Estimated by a model fitted to DFT

formula & case & theory & binding energy (Sn$_{Ga}^{•}$ + N$_{i}^{×}$ ⇌ (Sn$_{Ga}$–N$_{i}$)$^{•}$, positive if bound) [eV] \\
\hline
hexagonal gallium mononitride & tin-for-gallium substitution paired with a nitrogen self-interstitial & estimated DFT-HSE06 & -0.13 \\